Zr in an hcp Co matrix (T = 600 K) by ML-r2SCAN meta-GGA → Gibbs free energy of grain boundary segregation -0.9 eV